Output of a DFT surrogate for known or invented materials

Within ML-r2SCAN+U+rVV10, triclinic Ca8Mo15O32Se (P1, #1) is found to have a modulus of elasticity in shear of 29.3 GPa.

triclinic K10Zn(PO4)4 (P1, #1) was studied in ML-r2SCAN+rVV10, where its modulus of elasticity in shear equals 18.3 GPa.

Within ML-r²SCAN, tetragonal Mg3Ag4Ge (P4/mmm, #123) is found to have a modulus of elasticity in shear of 23.9 GPa.

Within ML-r²SCAN, tetragonal Sc4Ir3Zn (I4/mmm, #139) is found to have a modulus of elasticity in shear of 63 GPa.

Within ML-r2SCAN+rVV10, LaAl3Te6 (P2/m) is found to have a modulus of elasticity in shear of 14.3 GPa.

trigonal Li3ScB6N6 (P312, #149) was studied in ML-r²SCAN, where its modulus of elasticity in shear equals 106 GPa.

orthorhombic LiCa3Si (Cmcm, #63) was studied in ML-r²SCAN, where its modulus of elasticity in shear equals 19.3 GPa.

Cs2Cd2Te3 (C2/c) was studied in ML-r2SCAN+rVV10, where its modulus of elasticity in shear equals 9.0 GPa.